Estimates, from a fitted model

For each compound: ML-estimated temperature of fusion [K]; ML-estimated thermal conductivity [W/(m K)]
Te2As | 660 7.8
Ba2Ca(TmO3)2 (C2/m) | 2200 1.63
Rb0.03Tl0.97Sn2I5 | 590 0.368
BaS4O13 | 550 1.37
Cu2O9Tb4 | 2000 5.3
TiO7Br2 | 640 1.77
Bi17Gd2 (R-3m) | 660 6.2
AgAs3S5 | 680 1.03
ZnEu3K9F20 | 1200 1.68
selenium monoxide | 500 3.74
BPd | 1500 39.5
tellurium dichloride | 480 1.22
FB | 190 5.1
In9Ir8La26 | 1200 0.72
Fe2ScI3Cl4 | 820 1.04
Rh17Ce2 | 2000 39.8
OCe | 2900 15.5
K0.15Cs0.85Cl | 880 0.64
Ca3HgH8 | 940 2.82
silver trifluoride | 500 2.27
Cd0.92Sc0.08Zr | 1400 19.1
Cs2H5F7 (P21/c) | 320 1.05
TiInCo2 (Fm-3m) | 1600 27.4
Au5Yb3 | 1400 21.6